{"formula": "Pmn21 Cu3PSe4(010) on Fm-3m CaO(100)", "xc": "ML-r²SCAN+rVV10 with HSE06 band edges", "conduction offset (film less substrate) [eV]": -3.5}
{"formula": "Fm-3m MgO(100) on F-43m ErAuSn(100)", "xc": "ML-r²SCAN+rVV10 with HSE06 band edges", "remark": "4f levels left out", "conduction offset (film less substrate) [eV]": 3.1}
{"formula": "monoclinic BaBiO3(001) on a tetragonal CuInS2(101) substrate", "xc": "ML-r²SCAN+rVV10 with HSE06 band edges", "conduction offset (film less substrate) [eV]": -0.4}
{"formula": "monoclinic LaNbO4(110) on a cubic GaAs(110) substrate", "xc": "ML-r²SCAN+rVV10 with HSE06 band edges", "conduction offset (film less substrate) [eV]": 1.6}